4H-SiC covered by a-Ga0.8Al0.2O1.5 was studied in ML-r2SCAN with hybrid band edges (remark: a learned potential made the glass; this method failed a lab check), where its electron barrier equals -0.8 eV.